Estimates from a network trained on simulations for known or invented materials:

a-Ga0.8Ge0.2O1.6/4H-SiC by ML-r²SCAN with hybrid band edges (remark: a learned potential made the glass; this method failed a lab check) → conduction-edge offset (Ga0.8Ge0.2O1.6 relative to 4H-SiC) -0.82 eV
I41/amd YSi2(101) on Pna21 ZnCl2(010) by ML-r²SCAN+rVV10 with HSE06 band edges (remark: this method failed a lab check) → n-type SBH 1.60 eV
Ba8Be3BiP4N2 (space group Fdd2, orthorhombic) by ML-HSE06 → predicted VBM–CBM gap 0.00 eV
HfTi4As (space group I-42m, tetragonal), (102)-oriented surface by ML-r2SCAN → specific surface energy 1.91 J m-2